Estimates for ideal, clean interfaces

crystal; theory; interfacial work of separation [J/m^2]
InGa3N4 (010) [Cm] [wurtzite (11-20)]/magnesium orthosilicate (101) [Pnma] interface; estimated r²SCAN+rVV10; 1.78